At the ML-GGA-PBEsol level, hexagonal Bi4Nb8NaK3S8 (No. 194) shows a density of 6.10 g/cm³.
According to ML-HSE06 hybrid DFT, orthorhombic IrMg2O4 (No. 74) has a refractive index of 2.15.